Estimated by a model fitted to DFT

{"formula": "m-ZrO2", "case": "Ti-on-Zr substitution with B at a site normally held by Zr as its nearest neighbour", "xc": "ML-estimated HSE06", "remark": "shallow levels aren't counted", "transition level for +1/0 relative to the VBM [eV]": 0.79}
{"formula": "rutile GeO2", "case": "Zr_Ge substitutional defect paired with an interstitial H atom at nearest-neighbour distance", "xc": "ML-predicted HSE06", "binding energy (positive if they attract) (Fermi level at the conduction band's bottom) [eV]": 0.14}
{"formula": "zinc-blende ZnSe", "case": "+2 state of the S_Se-V_Se pair", "xc": "surrogate r2SCAN", "long-range migration barrier [eV]": 1.5}
{"formula": "CuAu-I ordered InGaAs2", "sg": "P-4m2", "case": "Na on In's site next to Y on Ga's site, an ordered alloy", "xc": "surrogate HSE06", "binding energy (positive if they attract) (Fermi level at mid-gap) [eV]": -0.03}
{"formula": "wurtzite GaN", "case": "first-neighbour pair formed by Be occupying one Ga site and the Hf-on-Ga substitution", "xc": "ML-estimated HSE06", "binding energy at E_F = the valence band's top [eV]": 0.19}
{"formula": "sapphire (Al2O3)", "case": "Li on Al's site next to Mg on Al's site", "xc": "ML-estimated HSE06", "E_B (neutral) [eV]": 0.87}
{"formula": "monoclinic HfO2", "case": "interstitial Na and a single Ta atom replacing Hf on neighbouring sites", "xc": "ML-HSE06", "remark": "shallow levels aren't counted", "E_C − ε(+2/+1) [eV]": 1.44}
{"formula": "4H-SiC", "case": "Ti on the C sublattice directly beside a single O interstitial", "xc": "surrogate HSE06", "binding energy (positive if they attract) (Fermi level at the valence band's top) [eV]": 1.63}
{"formula": "rutile TiO2", "case": "As_O-V_O pair carrying total charge -1", "xc": "ML-HSE06", "kinetic barrier to long-range diffusion [eV]": 2.69}
{"formula": "zinc-blende ZnS", "case": "interstitial Si atom carrying total charge +2", "xc": "ML-HSE06", "migration barrier [eV]": 0.94}
{"formula": "wurtzite AlN", "sg": "P63mc", "case": "C_N-C_i complex", "xc": "ML-predicted HSE06", "binding energy (positive if they attract) (C_N(+1) + C_i(+2) → C_N–C_i(+3)) [eV]": 3.83}
{"formula": "bulk hexagonal BN", "case": "nearest-neighbor pair of an I_N substitution and boron in place of one nitrogen atom", "xc": "estimated HSE06", "remark": "shallow levels aren't counted", "depth of the -1/-2 level below the CBM [eV]": 0.43}
{"formula": "InGaZnO4", "sg": "P2/m", "case": "Ba_In substitutional defect directly beside Li at a site normally held by Ga, an ordered alloy", "xc": "surrogate HSE06", "remark": "shallow levels aren't counted", "transition level below conduction band (-2/-3) [eV]": 1.2}
{"formula": "zinc-blende ZnTe", "case": "Hf on Zn's site next to P on Te's site", "xc": "ML-estimated HSE06", "remark": "shallow levels aren't counted", "+1/-1 level relative to the VBM [eV]": 1.79}
{"formula": "low quartz (SiO2)", "case": "Na at an interstitial site directly beside an interstitial N atom", "xc": "surrogate HSE06", "binding energy (positive if they attract) (N_i(0) + Na_i(+1) → N_i–Na_i(+1)) [eV]": 0.41}
{"formula": "zinc-blende AlAs", "case": "cobalt interstitial beside an indium atom occupying an aluminum site", "xc": "ML-HSE06", "binding energy when E_F lies at mid-gap [eV]": 0.03}
{"formula": "zinc-blende InP", "case": "complex of Ta at an In site and an extra, interstitial Li atom", "xc": "ML-predicted HSE06", "binding energy (attraction positive) for Ta_In(+1) + Li_i(+1) → Ta_In–Li_i(+2) [eV]": -0.26}
{"formula": "silicon", "case": "diffusing Br interstitials with charge -1", "xc": "ML-HSE06", "migration enthalpy [eV]": 1.23}
{"formula": "monoclinic Ga2O3", "case": "C on O's site next to a vacancy of Ga", "xc": "ML-predicted HSE06", "fixed-charge binding energy (q = +5) [eV]": 6.91}
{"formula": "La2O3", "sg": "P-3m1", "case": "interstitial Pd atom [+2], hexagonal", "xc": "estimated r2SCAN", "hopping barrier for long-range diffusion [eV]": 1.43}
{"formula": "zinc-blende GaAs", "case": "mobile interstitial Pd in the 0 charge state", "xc": "surrogate r2SCAN", "migration energy [eV]": 0.3}
{"formula": "BAs", "sg": "F-43m", "case": "Pt interstitial, q = +2, zinc-blende", "xc": "surrogate r2SCAN", "migration energy [eV]": 1.8}
{"formula": "2H-WSe2", "sg": "P63/mmc", "case": "Mg-on-W substitution with a single Ca atom replacing W as its nearest neighbour", "xc": "surrogate HSE06", "remark": "shallow levels aren't counted", "energy of the -2/-3 transition above the valence band top [eV]": 1.22}
{"formula": "rhombohedral LaAlO3", "case": "K substituting for Al as a nearest neighbour of the Mn-on-La substitution", "xc": "surrogate HSE06", "remark": "shallow levels aren't counted", "-2/-3 ionization level above the VBM [eV]": 2.75}